At the ML-r²SCAN level, Ag$_{2}$Cu$_{3}$GaMg$_{2}$Se$_{6}$ (P$\bar{1}$, No. 2) shows an estimated VBM–CBM gap of 0.51 eV.

At the ML model of a dielectric-dependent hybrid+SOC level, β-Al0.75In0.25GaO3/β-Al1.25Ga0.75O3 on β-Al0.75Ga1.25O3(001) (remark: this method failed a lab check) shows a conduction band lineup (β-Al$_{1.25}$Ga$_{0.75}$O$_{3}$ measured from β-Al$_{0.75}$In$_{0.25}$GaO$_{3}$) of 0.75 eV.

According to ML-r²SCAN+rVV10, a-As–Se–S (44 at.% As, 12 at.% Se and 44 at.% S) (remark: a learned potential made the glass) has a formation energy per atom (E$_{form}$) of -0.04 eV/atom.

At the ML-r²SCAN level, Ta$_{4}$Li$_{2}$S$_{11}$ (R$\bar{3}$c, No. 167) shows an ε$_{s}$ of 35.6.

At the ML-HSE06 level, Ga on Au's site in BaAu3GaS4 (Pbca) (remark: further charges may be stable) shows an E(0/−) - E$_{VBM}$ of 1.97 eV.

At the ML-r²SCAN level, a-Co–Ca–Te (70 at.% Co, 24 at.% Ca and 6 at.% Te) (remark: a learned potential made the glass) shows a mass density (ρ) of 5.65 g/cm³.

According to ML-DD-RSH-CAM, interstitial H in PbUO4 (Pbcm) (remark: further charges may be stable) has an E(+/0) - E$_{VBM}$ of 1.59 eV.

According to ML-r²SCAN, InCd$_{12}$Na (Ima2, No. 46) has an estimated VBM–CBM gap of 0.00 eV.